Rough figures, taken from calculations and perturbed at random

sapphire (Al2O3), N on the O sublattice next to Si occupying one Al site by approximate HSE06 → ε(+2/+1) − E_V 0.18 eV
A-La2O3, germanium replacing a lanthanum atom beside a F_O substitution by approximate HSE06 → ε(+2/0) referenced to the valence band edge 3.87 eV
monoclinic HfO2, nearest-neighbour configuration of Lu on the Hf sublattice and one Al atom in place of a host Hf atom by approximate HSE06 (remark: the host may rearrange around Al_Hf–Lu_Hf(0)) → (0/-2) level measured from the valence band maximum 1.66 eV
cubic GaAs, Ga on As's site next to O on As's site by approximate HSE06 (remark: at or just beyond a band edge in HSE06) → transition level above valence band (+2/+1) -0.04 eV
β-Ga2O3, Li substituting for Ga directly beside the F_O substitutional defect by approximate HSE06 → ε(+1/0) above the valence band maximum 1.67 eV
bixbyite In2O3 (space group Ia-3), C occupying one O site in the first coordination shell of a single H interstitial by approximate HSE06 (remark: the host may rearrange around C_O–H_i(+5); C_O–H_i(+5) may not be converged; the host may rearrange around C_O–H_i(+3)) → +5/+3 thermodynamic level (from VBM) 1.27 eV
bulk hexagonal BN, V_N defect and the B vacancy side by side by approximate HSE06 (remark: the host may rearrange around v_B–v_N(+1)) → +1/0 thermodynamic level (from VBM) 0.87 eV
α-quartz SiO2, B occupying one Si site and substitutional B on the Si site on neighbouring sites by approximate HSE06 → ε(-1/-2) referenced to the valence band edge 3.86 eV
zinc-blende SiGe (space group F-43m), vacancy of Si next to interstitial H, an ordered alloy by approximate HSE06 → ε(+1/0) − E_V -0.06 eV
zinc-blende ZnS (space group F-43m), extra, interstitial hydrogen atom by approximate HSE06 → energy of the +1/-1 transition above the valence band top 1.8 eV
zinc-blende BAs, B vacancy by approximate HSE06 (remark: at or just beyond a band edge in HSE06) → thermodynamic +1/0 level above the valence band -0.07 eV
wurtzite GaN (space group P63mc), Fe-on-Ga substitution in the first coordination shell of Be at an interstitial site by approximate HSE06 → position of the +2/+1 level above the VBM 0.84 eV
ZrSiO4 (space group I41/amd), Si vacancy by approximate HSE06 (remark: v_Si(0) can rearrange into a lower defect; the host may rearrange around v_Si(0); the host may rearrange around v_Si(-1); v_Si can rearrange into a lower defect) → transition level above valence band (0/-1) 2.15 eV
wurtzite AlN (space group P63mc), complex of a S atom occupying a N site and substitutional Zr on the Al sublattice by approximate HSE06 → transition level above valence band (0/-1) 5.33 eV
monoclinic ZrO2, Ge on Zr's site next to a vacancy of O by approximate HSE06 → position of the -1/-2 level above the VBM 4.42 eV
zinc-blende GaP (space group F-43m), complex of the H interstitial and O occupying one P site at nearest-neighbour separation by approximate HSE06 → E(+2/0) − E_VBM 0.81 eV
wurtzite BeO (space group P63mc), vacant beryllium site by approximate HSE06 → transition level above valence band (0/-1) 1.67 eV